Machine-learning estimates, not calculations

The (Sc_Al–Fe_Al) defect complex in alpha-Al2O3 in No. 167 was studied in ML-DFT-HSE06, where its binding energy (positive if they attract) (between neutral defects) equals 0.14 eV.
The (H_i–Sb_B) defect complex in hexagonal BN was studied in ML-predicted DFT-HSE06, where its binding energy (positive if they attract) (Sb_B(0) + H_i(-1) → Sb_B–H_i(-1)) equals 1.19 eV.
Within ML-DFT-HSE06, the (C_i–Fe_Si) defect complex in ZrSiO4 in No. 141 is found to have a binding energy (positive if they attract) (Fermi level at the valence band's top) of -0.43 eV.
Within ML-predicted DFT-HSE06, the (Ni_C–Cl_Si) defect complex in 4H-SiC is found to have a binding energy (positive if they attract) (Cl_Si(-1) + Ni_C(-1) → Cl_Si–Ni_C(-2)) of 2.49 eV.
Within ML-estimated DFT-HSE06, Fe on Hf's site next to Ta on Hf's site in HfO2 in Pca21 (remark: shallow levels aren't counted) is found to have a transition level above valence band (-5/-6) of 5.83 eV.
The (Na_i–Cr_i) defect complex in Si-I was studied in surrogate DFT-HSE06, where its binding energy (positive if they attract) (Cr_i(0) + Na_i(+1) → Cr_i–Na_i(+1)) equals 0.3 eV.
Within estimated DFT-HSE06, the (Mn_i–Mg_Ga) defect complex in wurtzite GaN (remark: shallow levels aren't counted) is found to have a transition level below conduction band (+1/0) of 0.99 eV.
Within ML-predicted DFT-HSE06, the (Vac_Si–Sr_Si) defect complex in alpha-quartz SiO2 is found to have a binding energy (positive if they attract) (Sr_Si(-2) + v_Si(-4) → Sr_Si–v_Si(-6)) of -1.83 eV.
The (Re_Ga–Cd_Ga) defect complex in zinc-blende GaP was studied in estimated DFT-HSE06, where its binding energy (positive if they attract) (Cd_Ga(-1) + Re_Ga(+1) → Cd_Ga–Re_Ga(0)) equals 0.47 eV.
Within ML-predicted DFT-HSE06, Be on Zr's site next to N on O's site in HfZrO4 in Pc (an ordered alloy) is found to have a binding energy (positive if they attract) (Be_Zr(-2) + N_O(+2) → Be_Zr–N_O(0)) of 2.17 eV.
Within surrogate DFT-HSE06, the (Sb_Mg–Re_Mg) defect complex in rock-salt MgO is found to have a binding energy (positive if they attract) (Re_Mg(+2) + Sb_Mg(+1) → Re_Mg–Sb_Mg(+3)) of -0.5 eV.
Within ML-estimated DFT-HSE06, a vacancy of W next to interstitial Cl in 2H-WS2 in P63/mmc is found to have a binding energy (positive if they attract) (v_W(-1) + Cl_i(+1) → v_W–Cl_i(0)) of 2.14 eV.